Estimates for ideal, clean interfaces

At the ML-estimated r2SCAN+rVV10 level, an orthorhombic osmium diantimonide (110)/hexagonal lead iodide (0001) junction shows a separation work of 0.25 J m⁻².